Nb(110) grown on WO3(001) by ML-r2SCAN+rVV10 (remark: this method failed a lab check) => work of separation 2.73 J/m²
Pb2NiTi3Zr6Cl2O20 (P-1) by ML-HSE06, on the structure from r2SCAN+rVV10 => electronic permittivity in HSE06 4.52
Ba2BN2F (Pnma) by ML-HSE => electronic permittivity 3.52
(013)-oriented Ni2Ho6P surface (Immm) by ML-r²SCAN => work function 3.22 eV
PdCu3 deposited on InGaAs2(110) by ML-r2SCAN with HSE06 band edges (remark: this method failed a lab check) => electron barrier -0.01 eV
Ga2Sr2S5 (R-3c) by ML-r²SCAN => estimated band gap 2.28 eV
Sc2TeSe2 (Imm2) by ML-r²SCAN => mean lattice thermal conductivity with one isotope of each element at 300 K by the Boltzmann equation in r2SCAN 5.3 W/(m K)
Hg3SeF3 (R-3), neutral Hg vacancy, Hg-rich by ML-r²SCAN => formation energy 0.85 eV
NiCrPBrO4 (Ama2) by ML-r2SCAN+U => hole mass 5.6 m_e
W(110) on ZnO(11−20) (wurtzite structure) by ML-r2SCAN+rVV10 with HSE06 band edges => electron barrier -0.21 eV
(102)-oriented SnMgNiO3 surface (Pnma) by ML-r²SCAN => ionization energy 4.42 eV
C18F28FeLa14O2Ta2 (P-1) by ML-r2SCAN+rVV10 (remark: without LO-TO splitting) => highest zone-center phonon frequency 1777 cm-1